# Surrogate-model predictions for materials that may not exist (not first-principles results)

Compound & Symmetry & System & Method & κL along c [W/(m K)] \\
\hline
tetragonal O6 Sr2 Ta1 Tm1 & #87 & 300 K & ML-r²SCAN & 2.6 \\